Surrogate-model predictions

Q: What does surrogate HSE06 give for the Hf_Al-N_i pair in α-Al2O3?
A: The energy gain upon Hf_Al(+1) + N_i(0) → Hf_Al–N_i(+1) is 0.54 eV.

Task: estimate the ML-estimated HSE06 result for the nearest-neighbour configuration of an interstitial Mn atom and the Ga_i defect in monoclinic Ga2O3.
Answer: binding energy (positive if they attract) (between neutral defects) 0.56 eV

Task: estimate the ML-predicted HSE06 result for the nearest-neighbour pair of the As_Si substitutional defect and B at a site normally held by Si in diamond cubic Si in Fd-3m.
Answer: Fermi-level-dependent binding energy at mid-gap 0.37 eV

Task: estimate the ML-predicted HSE06 result for the first-neighbour pair formed by the O_i defect and Ge occupying one Ga site in hexagonal GaN.
Answer: binding energy (Fermi level at mid-gap) 0.06 eV